Estimated by a model fitted to DFT

With ML-estimated r2SCAN+rVV10, we obtain for a film of orthorhombic SrSnO₃(101) on tetragonal BaWO₄(001) an ideal work of separation of 0.94 J/m^2.